crystal & method & remark & Vth change [V] \\
\hline
amorphous SiO2/HfO2 with an oxide layer of Ta, at 10.9×10¹⁴ cations/cm² & ML-r²SCAN & a learned potential made the glass; this method failed a lab check; the HfO2 is largely crystalline & -0.22 \\
amorphous SiO$_2$/HfO$_2$ stack with an oxide layer whose cations are 75% europium and 25% magnesium & ML-r²SCAN & a learned potential made the glass; this method failed a lab check; the HfO2 is largely crystalline & -0.40 \\
amorphous SiO$_2$/HfO$_2$ stack with an oxide layer whose cations are 75% calcium and 25% phosphorus & ML-r²SCAN & a learned potential made the glass; this method failed a lab check; the HfO2 is largely crystalline & -0.71 \\
amorphous SiO$_2$–HfO$_2$ dielectric stack whose scandium oxide interlayer contains 10.9×10¹⁴ cations per square centimetre & ML-r²SCAN & a learned potential made the glass; this method failed a lab check; the HfO2 is largely crystalline & -0.12 \\
SiO$_2$/HfO$_2$ (amorphous, dipole layer: Bi oxide) & ML-r²SCAN & a learned potential made the glass; this method failed a lab check; the HfO2 is largely crystalline & -0.72 \\
amorphous SiO2/HfO2 with an oxide layer of Y, at 10.9×10¹⁴ cations/cm² & ML-r²SCAN & a learned potential made the glass; this method failed a lab check; the HfO2 is largely crystalline & -0.39 \\
amorphous SiO$_2$–HfO$_2$ dielectric stack whose boron oxide interlayer contains 3.6×10¹⁴ cations per square centimetre & ML-r²SCAN & a learned potential made the glass; this method failed a lab check; the HfO2 is largely crystalline & -0.14 \\
amorphous SiO$_2$/HfO$_2$ stack with an oxide layer whose cations are 75% sodium and 25% tungsten & ML-r²SCAN & a learned potential made the glass; this method failed a lab check; the HfO2 is largely crystalline & -1.35 \\